ordered Zr0.5Ti0.5C(1 1 0) slab [P4/mmm, #123] by ML-RPBE -> RPBE-calculated oxygen adsorption energy ΔE_O* -0.09 eV
AuInGeS3 [Cmcm], (110) surface by ML-RPBE -> RPBE-calculated hydrogen adsorption energy ΔE_H* 0.64 eV
As2 La1 Te1(0001) slab [R-3m, #166] by ML-RPBE -> RPBE-calculated nitrogen adsorption energy ΔE_N* 0.96 eV
Au3 Pd6 Sb1(1 0 -1) slab [P21/m, #11] by ML-RPBE -> RPBE-calculated oxygen adsorption energy ΔE_O* 1.83 eV
NbCr [Cmmm], (010) surface by an ML model of the study of adsorption in HSE06 (starting from r²SCAN's structures) -> HSE06 adsorption energy of OH -1.82 eV
Ca4 N1 Tl1(1 3 0) slab [Cmcm, #63] by ML-BEEF-vdW, on RPBE's structures -> E_ads(H) from BEEF-vdW -0.79 eV
digallium tritelluride(0 0 1) slab [Fddd, #70] by an ML model of the study of adsorption in HSE06+D4 (starting from r²SCAN+rVV10's structures) -> E_ads(S) from HSE06+D4 0.29 eV
Fe3 Ge2 Ir4(01-13) slab [P-3m1, #164] by ML-r²SCAN -> r2SCAN-calculated nitrogen adsorption energy ΔE_N -0.39 eV
Ga1 Tl2(0 1 0) slab [Cmmm, #65] by ML-BEEF-vdW, on RPBE's structures -> E_ads(O) from BEEF-vdW 0.68 eV
Co7 Ga1(3 3 1) slab [Fm-3m, #225] by an ML model of the study of adsorption in HSE06 (starting from r²SCAN's structures) -> adsorption energy E_ads of H at the HSE06 level -0.71 eV
Au1 Ca1 Rh1(0 1 1) slab [Imma, #74] by ML-RPBE -> RPBE-calculated nitrogen adsorption energy ΔE_N* 0.06 eV
As2 Ca1 Sn1(1 1 0) slab [I-42d, #122] by ML-RPBE -> RPBE-calculated hydrogen adsorption energy ΔE_H* 0.04 eV